Approximate values from a learned model (not calculations).

With an ML model of a dielectric-dependent hybrid+SOC, we obtain for the BaHf0.25Sn0.75O3/Ba0.5Sr0.5ZrO3 interface grown on BaHf0.25Sn0.75O3(001) (remark: this method failed a lab check) an electron barrier from the first layer into the second of 1.14 eV.

With an ML model of a dielectric-dependent hybrid+SOC, we obtain for β-In0.25Ga1.75O3/β-Al1.25In0.5Ga0.25O3 on β-Al0.5In0.25Ga1.25O3(−201) (remark: this method failed a lab check) an electron barrier from the first layer into the second of 0.68 eV.